ML-r2SCAN+rVV10 predicts that NaSbO₃ (R3m) has an electron effective mass of 0.3 m0.
ML-r2SCAN+rVV10 gives Cs₂NpBr₅I (I4mm) an electron effective mass of 11 m0.
ML-r2SCAN+rVV10 gives CdZn₂As₂ (I4₁/acd) an electron effective mass of 0.12 m0.
ML-r2SCAN+rVV10 gives Mg4ZnTe5 (R3m) an electron effective mass of 0.20 m0.
ML-r2SCAN+rVV10 predicts that K4Cd7InCl17 (C2221) has an electron effective mass of 0.6 m0.
ML-r²SCAN gives MgGa₂GeO₆ (P2₁/m) an electron effective mass of 0.3 m0.
ML-r2SCAN+rVV10 predicts that Cs2ZnCl4 (Pnma) has an electron effective mass of 0.4 m0.
ML-r²SCAN predicts that SrPuO3 (Pnma) has an electron effective mass of 5 m0.
ML-r²SCAN gives Sc₆Ta₄Se₁₅S₅ (Fdd2) an electron effective mass of 1.0 m0.
ML-r2SCAN+rVV10 predicts that PCSeS (Cm) has an electron effective mass of 0.7 m0.
ML-r2SCAN+rVV10 predicts that Y₂Br₃ (C2/m) has an electron effective mass of 1.7 m0.
ML-r2SCAN+rVV10 predicts that ZrSnSi2Se6 (P312) has an electron effective mass of 2.0 m0.